Estimates, from a fitted model

For each compound: ML-estimated bandgap [electron volts]; ML-estimated highest phonon frequency [cm⁻¹]; ML-estimated rigidity modulus [GPa]; ML-estimated enthalpy of formation [eV/atom]; ML-estimated Debye temperature [K]
Ba₃IO₁₀P₃ is 5.81 1100 26.8 -3.0 309
Ag₃K₉O₁₇V₂Zr₃ is 2.78 770 30.5 -2.3 345
Tm(AgTe)3 is 0.56 170 16.2 -0.61 156
Sn₀.₉₉Ge₀.₀₁S is 1.13 280 21.4 -0.53 221
Li₀.₅Zn₀.₆₁Ge₁.₅Ga₀.₃₉N₃ is 3.31 840 89 -0.48 592
RbZn₂B₀.₉₆La₀.₀₄Br₂O₃ is 5.88 1200 12.6 -2.0 206
BaGeS₄Tl₂ is 2.55 390 13.1 -1.0 168
Ag₂As₁₀Ce₂NiO₃₀ is 3.18 950 34.0 -1.7 369
Ni₀.₂₂Fe₀.₇₈Al₂O₄ is 3.10 800 89 -2.9 704
Ba₃Sn₁.₉₂Si₀.₀₈P₄ is 0.92 380 23.3 -0.9 242
CdGa₄OSb₄ is 0.62 450 27.6 -0.43 238
GaSe0.23Te0.77 is 1.53 290 16.8 -0.59 190
SiNi₀.₀₅Ge₁.₉₅ is 0.85 420 51 -0.02 406
AgS₂Y is 2.59 300 22.5 -1.6 244
Cs₃MoSe₆Ta is 1.43 330 8.9 -1.1 127
K₂O₆TeZr is 3.66 830 99 -2.4 595
Br₃C₂Cl₆EuTl is 3.07 810 5.8 -1.1 130
Er2Se2Te is 1.71 190 25.5 -1.9 200
As0.47S0.53 is 2.46 380 7.2 -0.17 167
MgO₄Ta₂ (P4₁2₁2) is 1.32 730 96 -2.8 472
K₂Mg₃Se₈Si₂ is 3.20 470 13.6 -1.2 214
LuO₅Sc₂ is 5.65 700 85 -3.9 525
Cs₂SnI₁.₉₂Br₄.₀₈ is 1.91 200 5.7 -1.3 108
CsLiBr2 is 6.84 220 8.3 -2.0 158
SrAl₁.₈₄Sc₀.₁₆S₄ is 4.25 520 23.0 -1.8 327
Ta₀.₀₁Sn₀.₉₉O₂ is 3.85 790 102 -2.0 554
In₀.₁₂Ga₁.₈₈HgSe₄ is 1.91 270 20.8 -0.61 204
GaNbS₄ is 1.95 460 19.9 -1.0 271
C₂Ga₃F₀.₀₈H₀.₉₂ is 1.93 1800 51 0.06 415
Sr₀.₈₅La₀.₁₅TiO₃ (Pm-3m) is 3.27 660 104 -3.5 530
Na2GeWO6 is 3.65 920 51 -2.2 434
Ba3Sm2P4Se16 is 2.19 440 14.7 -1.2 187